Approximate values from a learned model for materials that may not exist:

Crystal & Space group & System & Theory & Remark & Result \\
\hline
Ag2ZnGeS4 & I-4 & Co on Zn's site & ML-r²SCAN with HSE06 band edges & further charges may be stable & transition level above valence band (0/-1) 2.07 eV \\
Mg2TeSe & I-42d & Ni on Mg's site, in the growth that favours it most & ML-r²SCAN+rVV10 with HSE06 band edges & further charges may be stable & formation energy with Fermi level in mid gap 1.01 eV \\
Bi2AlO5 & Cc & (22-1) surface & ML-r²SCAN+rVV10 & - & surface energy 0.97 J/m² \\
In0.75Ga0.25P/In0.1875Al0.8125Sb on GaAs(001) & - & - & ML-HSE06 with spin–orbit coupling & this method failed a lab check & electron barrier from the first layer into the second 0.03 eV \\
Os(0001) on IrO2(100) (rutile structure) & - & - & ML-r²SCAN+rVV10 & this method failed a lab check & work of separation 3.37 J/m² \\
P42/mnm IrO2(100) on P4/mmm Ca3BN3(110) & - & - & ML-r²SCAN+rVV10 & this method failed a lab check & work of separation 2.11 J/m² \\
Sn2GePt3O12 & Imma & - & ML-r²SCAN & - & energy of formation -1.19 eV per atom \\
SrRu2Fe2B & Fm-3m & (210) surface plane & ML-r²SCAN & - & surface energy 1.51 J/m² \\
amorphous Ta51Mg34Cu15 oxide & - & - & ML-r²SCAN+rVV10 & a learned potential made the glass & density 6.73 g/cm³ \\
amorphous Pt64Si21Al15 oxynitride with 25% N & - & - & ML-r²SCAN+rVV10 & a learned potential made the glass & Young's modulus 97 GPa \\
LiAlO2 & Pna21 & at 300 kelvin & ML-r²SCAN & - & isotopically pure lattice thermal conductivity 26.6 W/(m K) \\
KNdS2(10-14) on a Si(110) substrate, lattice match 2 & - & - & ML-r²SCAN+rVV10 & this method failed a lab check & work of separation 0.76 J/m² \\